* amorphous Co50B28Si22 oxide: ML-r²SCAN+rVV10 (remark: a learned potential made the glass) mass per unit volume 3.47 g/cc
* amorphous tungsten indium silicon niobium oxide (In/(W+In+Si+Nb) = 0.14, Si/(W+In+Si+Nb) = 0.11, Nb/(W+In+Si+Nb) = 0.06): ML-r²SCAN+rVV10 (remark: a learned potential made the glass) mass per unit volume 5.18 g/cc
* amorphous AlBSiON (24.2 at.% Al, 11.4 at.% B, 8.3 at.% Si, 28 at.% O and 28 at.% N): ML-r²SCAN+rVV10 (remark: a learned potential made the glass) mass per unit volume 2.83 g/cc
* amorphous Te-P-S (17 at.% P and 17 at.% S, balance Te): ML-r²SCAN+rVV10 (remark: a learned potential made the glass) mass per unit volume 4.85 g/cc
* amorphous titanium sodium oxide (Na/(Ti+Na) = 0.4): ML-r²SCAN+rVV10 (remark: a learned potential made the glass) mass per unit volume 3.42 g/cc
* amorphous La63B28Ta9: ML-DFT (r2SCAN) (remark: a learned potential made the glass) mass per unit volume 6.64 g/cc
* amorphous IGZO (Ga:In:Zn = 66:22:12): ML-r²SCAN+rVV10 (remark: a learned potential made the glass) mass per unit volume 5.67 g/cc
* amorphous Si-Te-In-Sb (28 at.% Te, 13 at.% In and 7 at.% Sb, balance Si): ML-r²SCAN+rVV10 (remark: a learned potential made the glass) mass per unit volume 4.46 g/cc
* amorphous HfAlSiON (19 at.% Hf, 14.8 at.% Al, 4.2 at.% Si, 49 at.% O and 13 at.% N): ML-r²SCAN+rVV10 (remark: a learned potential made the glass) mass per unit volume 6.83 g/cc
* amorphous Te-Ge-S-Sb (27 at.% Ge, 24 at.% S and 16 at.% Sb, balance Te): ML-r²SCAN+rVV10 (remark: a learned potential made the glass) mass per unit volume 4.89 g/cc
* amorphous silicon boron aluminum oxide (B/(Si+B+Al) = 0.47, Al/(Si+B+Al) = 0.04): ML-r²SCAN+rVV10 (remark: a learned potential made the glass) mass per unit volume 2.05 g/cc
* amorphous titanium lead potassium oxide (Pb/(Ti+Pb+K) = 0.37, K/(Ti+Pb+K) = 0.06): ML-r²SCAN+rVV10 (remark: a learned potential made the glass) mass per unit volume 5.90 g/cc
* amorphous N83Te11Ti6 oxide: ML-r²SCAN+rVV10 (remark: a learned potential made the glass) mass per unit volume 3.66 g/cc
* amorphous Ga91La9 oxide: ML-r²SCAN+rVV10 (remark: a learned potential made the glass) mass per unit volume 5.35 g/cc
* Ni-Sr glass (34 at.% Sr, balance Ni): ML-DFT (r2SCAN) (remark: a learned potential made the glass) mass per unit volume 5.48 g/cc
* amorphous SiCaON (32.2 at.% Si, 10.2 at.% Ca, 23.6 at.% O and 34 at.% N): ML-r²SCAN+rVV10 (remark: a learned potential made the glass) mass per unit volume 2.87 g/cc
* amorphous Al81Zr19 oxide: ML-r²SCAN+rVV10 (remark: a learned potential made the glass) mass per unit volume 3.72 g/cc
* amorphous Ni26S55Te19: ML-r²SCAN+rVV10 (remark: a learned potential made the glass) mass per unit volume 4.07 g/cc
* amorphous silicon boron zinc oxide (Si0.88B0.08Zn0.04O1.92): ML-r²SCAN+rVV10 (remark: a learned potential made the glass) mass per unit volume 2.24 g/cc
* amorphous SiLaAlON (20.2 at.% Si, 11.6 at.% La, 5.6 at.% Al, 55.8 at.% O and 6.9 at.% N): ML-r²SCAN+rVV10 (remark: a learned potential made the glass) mass per unit volume 4.01 g/cc
* Mo-B-Ca glass (11 at.% B and 8 at.% Ca, balance Mo): ML-DFT (r2SCAN) (remark: a learned potential made the glass) mass per unit volume 8.44 g/cc
* amorphous Si12Ge12Se56S20: ML-r²SCAN+rVV10 (remark: a learned potential made the glass) mass per unit volume 3.41 g/cc
* amorphous Sb44Se42Te14: ML-r²SCAN+rVV10 (remark: a learned potential made the glass) mass per unit volume 5.45 g/cc
* amorphous Sb71Al29 oxide: ML-r²SCAN+rVV10 (remark: a learned potential made the glass) mass per unit volume 5.28 g/cc